We used a machine-learned model to estimate what the named method would give for every value below; these are not calculations or measurements. Some random noise has been added.

The predicted binding energy of the complex (neutral defects, positive means attraction) for a F_{Ge}-Sc_{Si} pair in zinc-blende SiGe (modeled as an ordered alloy), using surrogate hybrid DFT (HSE06), is about 3.5 eV.
Entry for the Pt_Ge–Al_i complex in diamond-cubic germanium (Fd-3m): surrogate hybrid DFT (HSE06) E_b (positive if bound) for neutral pair from neutral constituents = 2.3 eV.
As for a substitutional ruthenium dopant paired with interstitial molybdenum (Ru$_{Si}$–Mo$_{i}$) in elemental silicon-I, the binding energy of the complex (positive if bound) for neutral pair from neutral constituents with surrogate hybrid DFT (HSE06) comes out at 2.01 eV.
For the association energy (neutral defects, positive if bound) for S on Ge's site next to interstitial Hf in zinc-blende SiGe (F-43m, an ordered alloy), the surrogate hybrid DFT (HSE06) value is about 2.1 eV.
Estimated binding energy Eb (> 0 is attractive) for neutral pair from neutral constituents for Au on Si's site next to interstitial Co in diamond cubic Si (Fd-3m) (surrogate hybrid DFT (HSE06)): 1.7 eV.
What does surrogate hybrid DFT (HSE06) give for the binding energy (positive if they attract) (between neutral defects) of the Cu_Ge–Sb_Ge pair in germanium (Ge)? 1.17 eV.
Within the surrogate hybrid DFT (HSE06) approximation, the pair binding energy (> 0 is attractive) for neutral pair from neutral constituents for a vacancy on the Ge sublattice neighboring a Fe interstitial defect in zinc-blende Si0.5Ge0.5 (F-43m, No. 216, an ordered alloy) takes the value about 3.4 eV.
Property: binding energy Eb (neutral pair from neutral constituents, energy cost of separating the pair); system: Cd_Si–Cu_Si in zinc-blende SiGe (F4̄3m, cubic, ordered alloy); surrogate hybrid DFT (HSE06) value: 0.2 eV.
Within the surrogate hybrid DFT (HSE06) approximation, the pairing energy (neutral defects, energy cost of separating the pair) for Au on Ge's site next to Cd on Ge's site in zinc-blende SiGe (F-43m, an ordered alloy) takes the value about 0.6 eV.
